Surrogate-model predictions

Task: estimate the ML-predicted r²SCAN+rVV10 result for a film of titanium ditelluride (0001) on potassium triselenide (110) (remark: this method failed a lab check: work of separation).
Answer: work of separation per unit area 0.27 J/m²

Task: estimate the ML-predicted r²SCAN+rVV10 result for a film of divanadium carbide (010) on erbium oxyselenide (0001) (remark: this method failed a lab check: work of separation).
Answer: work of separation per unit area 2.45 J/m²

Q: What does ML-predicted r²SCAN+rVV10 give for a film of cubic zinc sulfide (110) on rubidium oxide (110)?
A: The work of separation per unit area is 0.95 J/m².

Q: What does ML-predicted r²SCAN+rVV10 give for a film of vanadium phosphide (10-10) on Ir3Ge7(100)?
A: The work of separation per unit area is 2.42 J/m².

Task: estimate the ML-predicted r²SCAN+rVV10 result for a film of erbium(0001) on hexagonal gallium nitride (0001)A (remark: this method failed a lab check: work of separation).
Answer: work of separation per unit area 4.12 J/m²

Q: What does ML-predicted r²SCAN+rVV10 give for Fm-3m Co2FeAl(100) on I41/a SrMoO4(001) (remark: this method failed a lab check: work of separation)?
A: The work of separation per unit area is 1.25 J/m².

Q: What does ML-predicted r²SCAN+rVV10 give for a film of hafnium diboride (10-11) on rhombohedral copper aluminum oxide (01-12) (remark: this method failed a lab check: work of separation)?
A: The work of separation per unit area is 1.54 J/m².

Q: What does ML-predicted r²SCAN+rVV10 give for a film of Y4C5(010) on Hf3Al3C5(0001)?
A: The work of separation per unit area is 2.55 J/m².

Task: estimate the ML-predicted r²SCAN+rVV10 result for a film of SmSF(001) on gallium antimonide (100).
Answer: work of separation per unit area 0.36 J/m²

Q: What does ML-predicted r²SCAN+rVV10 give for P4/nmm CaHI(001) on P-42m AgIn5Se8(001)?
A: The work of separation per unit area is 0.3 J/m².

Task: estimate the ML-predicted r²SCAN+rVV10 result for P21/m ZrTe3(10-1) on P6/mmm AlB2(0001).
Answer: work of separation per unit area 0.99 J/m²

Task: estimate the ML-predicted r²SCAN+rVV10 result for a film of dimolybdenum nitride (001) on titanium diantimonide (110).
Answer: work of separation per unit area 2.33 J/m²

Task: estimate the ML-predicted r²SCAN+rVV10 result for beryllium(0001) deposited on dinickel silicide (100) (remark: this method has passed no lab check, and failed one on pairs that react).
Answer: interface separation energy 3.19 J/m²

Task: estimate the ML-predicted r²SCAN+rVV10 result for P4/mmm Sr2Nb5O9(001) on R-3m Ba2NF(10-14) (remark: this method failed a lab check: work of separation).
Answer: work of separation per unit area 2.35 J/m²

Task: estimate the ML-predicted r²SCAN+rVV10 result for a film of Co2FeSi(110) on PtSb(10-11).
Answer: work of separation per unit area 2.73 J/m²

Q: What does ML-predicted r²SCAN+rVV10 give for a film of pentavanadium trisilicide (110) on lanthanum monotelluride (100)?
A: The work of separation per unit area is 1.9 J/m².